Machine-learning estimates, not calculations

| crystal | symmetry | case | method | remark | result |
|---|---|---|---|---|---|
| zincblende boron arsenide | - | complex formed by a Sr-for-B substitution and a Ti-for-B substitution | surrogate hybrid DFT (HSE06) | shallow levels aren't counted | transition level above valence band (+2/+1) 0.21 eV |
| carbon | Fd3̄m | complex formed by substitutional Al and N at an interstitial site | estimated hybrid DFT (HSE06) | shallow levels aren't counted | transition level above valence band (0/-1) 3.18 eV |
| magnesium oxide | Fm3̄m | complex formed by a Ge-for-Mg substitution and Cu at an interstitial site | surrogate hybrid DFT (HSE06) | shallow levels aren't counted | transition level above valence band (-1/-2) 6.34 eV |
| beta-Si3N4 | P63/m | Na on Si's site next to Nb on Si's site | ML-hybrid DFT (HSE06) | shallow levels aren't counted | transition level above valence band (-2/-3) 4.83 eV |
| 4H-silicon carbide | - | complex formed by a Sn-for-Si substitution and N at an interstitial site | ML-predicted hybrid DFT (HSE06) | shallow levels aren't counted | transition level above valence band (+1/0) 1.08 eV |
| zincblende zinc telluride | - | complex formed by a Br-for-Te substitution and a F-for-Te substitution | ML-hybrid DFT (HSE06) | shallow levels aren't counted | transition level above valence band (+2/0) 1.24 eV |
| HZO | Pc | complex formed by a Ge-for-Hf substitution and a W-for-Hf substitution, ordered arrangement of the alloy atoms | ML-hybrid DFT (HSE06) | shallow levels aren't counted | transition level above valence band (+1/0) 3.59 eV |
| β-gallium oxide | C2/m | complex formed by a Br-for-O substitution and a Ti-for-Ga substitution | estimated hybrid DFT (HSE06) | shallow levels aren't counted | transition level above valence band (+2/+1) 2.95 eV |
| α-quartz SiO2 | P3221 | Na on Si's site next to interstitial Na | surrogate hybrid DFT (HSE06) | shallow levels aren't counted | transition level above valence band (+1/0) 1.05 eV |
| monoclinic zirconia | - | complex formed by a Nb-for-Zr substitution and Ni at an interstitial site | estimated hybrid DFT (HSE06) | shallow levels aren't counted | transition level above valence band (+2/+1) 2.88 eV |
| monoclinic hafnium oxide | P2₁/c | complex formed by antisite Hf on the O sublattice and interstitial O | estimated hybrid DFT (HSE06) | shallow levels aren't counted | transition level above valence band (+4/+2) 2.53 eV |
| rhombohedral lanthanum aluminate | - | complex formed by a B-for-Al substitution and a N-for-O substitution | surrogate hybrid DFT (HSE06) | shallow levels aren't counted | transition level above valence band (+3/+1) 1.7 eV |
| α-gallium nitride | - | complex formed by a vacancy on the Ga sublattice and interstitial N | estimated hybrid DFT (HSE06) | shallow levels aren't counted | transition level above valence band (-1/-2) 2.63 eV |
| α-alumina | - | complex formed by a Hf-for-Al substitution and a S-for-O substitution | ML-hybrid DFT (HSE06) | shallow levels aren't counted | transition level above valence band (0/-1) 7.05 eV |
| disilicon dinitride oxide | Cmc2₁ | complex formed by a Se-for-N substitution and a vacancy on the O sublattice | ML-estimated hybrid DFT (HSE06) | shallow levels aren't counted | transition level above valence band (+1/0) 4.54 eV |
| cubic indium oxide | - | complex formed by a C-for-O substitution and a S-for-O substitution | estimated hybrid DFT (HSE06) | shallow levels aren't counted | transition level above valence band (+6/+4) 1.19 eV |
| tetragonal germanium dioxide | - | complex formed by a Cu-for-Ge substitution and a Zn-for-Ge substitution | ML-predicted hybrid DFT (HSE06) | shallow levels aren't counted | transition level above valence band (+1/0) 0.21 eV |
| cubic yttrium oxide | - | complex formed by a Ca-for-Y substitution and Mn at an interstitial site | estimated hybrid DFT (HSE06) | shallow levels aren't counted | transition level above valence band (+2/+1) 1.97 eV |
| wurtzite aluminum nitride | - | complex formed by a Ba-for-Al substitution and a Mn-for-Al substitution | ML-hybrid DFT (HSE06) | shallow levels aren't counted | transition level above valence band (-1/-2) 3.27 eV |
| alpha-tin monoxide | P4/nmm | complex formed by a Mn-for-Sn substitution and a Mo-for-Sn substitution | ML-hybrid DFT (HSE06) | shallow levels aren't counted | transition level above valence band (+2/+1) 0.06 eV |
| hexagonal lanthanum oxide | - | complex formed by an Al-for-La substitution and a Fe-for-La substitution | ML-predicted hybrid DFT (HSE06) | shallow levels aren't counted | transition level above valence band (+2/+1) 0.67 eV |
| anatase (titanium dioxide) | - | complex formed by a Ba-for-Ti substitution and a N-for-O substitution | estimated hybrid DFT (HSE06) | shallow levels aren't counted | transition level above valence band (+3/0) 2.4 eV |
| tetragonal SrTiO3 | I4/mcm | Li on Ti's site next to Na on Sr's site | surrogate hybrid DFT (HSE06) | shallow levels aren't counted | transition level above valence band (-1/-2) 0.54 eV |
| 2H-tungsten disulfide | P6₃/mmc | complex formed by a Zn-for-W substitution and a vacancy on the W sublattice | ML-predicted hybrid DFT (HSE06) | shallow levels aren't counted | transition level above valence band (0/-1) 0.31 eV |